According to ML-r2SCAN, a neutral vacancy on the O sublattice in TlPb₃HfNb₃O₁₃ (space group R3, #146) (O-rich conditions) has a defect formation enthalpy ΔH_f of 4.99 eV.
According to ML-r2SCAN+rVV10, a neutral vacancy on the Na sublattice in ordered K₁.₅Na₀.₅Se (space group Ibam, #72) (Na-rich conditions) has a defect formation enthalpy ΔH_f of 2.93 eV.
According to ML-r2SCAN+rVV10, a neutral vacancy on the H sublattice in Cr(SH)S (space group Pnma, #62) (H-rich conditions) has a defect formation enthalpy ΔH_f of 1.36 eV.
According to ML-r2SCAN, a neutral O vacancy in Na2Mg30Zn8O39 (space group P-4m2) (O-rich) has a defect formation enthalpy ΔH_f of 5.17 eV.
At the ML-r2SCAN+rVV10 level, a neutral vacancy on the In sublattice in K₈ScIn₃Pt₆Au₂ (space group Cm, #8) (In-rich conditions) shows a defect formation enthalpy ΔH_f of 2.00 eV.
According to ML-r2SCAN, a neutral vacancy on the Si sublattice in ThPtSi₃ (space group I4mm, #107) (Si-rich conditions) has a defect formation enthalpy ΔH_f of 0.55 eV.
According to ML-r2SCAN+rVV10, a neutral vacancy on the Mg sublattice in Mg₂In₂Ga₄H₆Ru₃ (space group Fm3̄m, #225) (Mg-rich conditions) has a defect formation enthalpy ΔH_f of 1.37 eV.
At the ML-r2SCAN level, a neutral Ca vacancy in Ca4RhPd3 (space group P4/mmm) (Ca-rich) shows a defect formation enthalpy ΔH_f of 2.55 eV.
At the ML-r2SCAN+rVV10 level, a neutral vacancy on the Th sublattice in Rb₈CeTh₃Cu₈S₁₆ (space group P1̄, #2) (Th-rich conditions) shows a defect formation enthalpy ΔH_f of 6.53 eV.
At the ML-r2SCAN+rVV10 level, a neutral vacancy on the Se sublattice in Zn₃CoSe₄ (space group Pmc2₁, #26) (Se-rich conditions) shows a defect formation enthalpy ΔH_f of 3.70 eV.
At the ML-r2SCAN level, a neutral vacancy on the Au sublattice in AgAu₃ (space group Pm3̄m, #221) (Au-rich conditions) shows a defect formation enthalpy ΔH_f of 0.60 eV.
At the ML-r2SCAN level, a neutral Nb vacancy in TiNb4Mo (space group P-3m1) (Nb-rich) shows a defect formation enthalpy ΔH_f of 2.76 eV.